These calculated values have been blurred a little, so none is exact

{"compound": "3C-SiC", "space_group": "F-43m", "system": "complex of B on the C site and P on the Si site", "method": "approximate HSE06", "E_b (positive = bound) for neutral defects [eV]": 2.82}
{"compound": "baddeleyite-type HfO₂", "system": "complex of Ba on the Hf site and La on the Hf site", "method": "approximate HSE06", "remark": "the host may rearrange around Ba_Hf–La_Hf(-1); the host may rearrange around Ba_Hf(0)", "E_b (positive = bound) for Ba_Hf (q = 0) + La_Hf (q = -1) ⇌ (Ba_Hf-La_Hf) (q = -1) [eV]": 0.14}
{"compound": "alpha-Al₂O₃", "system": "complex of Y on the Al site and Zn on the Al site", "method": "approximate HSE06", "E_b (positive = bound) for Fermi level at the valence band maximum [eV]": 0.4}
{"compound": "GaN", "system": "complex of O on the N site and O on the N site", "method": "approximate HSE06", "E_b (positive = bound) for O_N (q = +1) + O_N (q = +1) ⇌ (O_N-O_N) (q = +2) [eV]": -0.85}